Estimates, from a fitted model

Columns: ML-estimated band gap [eV]; ML-estimated shear modulus G [GPa]; ML-estimated Young's modulus E [GPa]; ML-estimated atomic volume Ω [Å³]
Er2Fe3Hg3Mo10O30 = 0.84 59 155 12.03
Rb3SmAs2Se8 = 1.64 8.9 22.4 32.0
K2V2In2O9 (C2/m) = 3.03 32.4 85 15.16
LiMgP0.78V0.22O4 = 3.83 59 147 10.30
BaGeSe3 = 1.96 14.1 37.1 29.6
Li2Ho2SnS6 = 2.41 26.5 66 21.3
CeTmSe3 = 1.10 31.4 80 25.9
Hf0.9Zr0.1SiO4 = 7.40 111 290 10.82